Surrogate-model predictions

formula, theory, remark, separation work [J m⁻²]
I4/mmm WSi2(110) on I41/a SrZnF4(001), estimated r²SCAN+rVV10, this method failed a lab check: work of separation, 1.1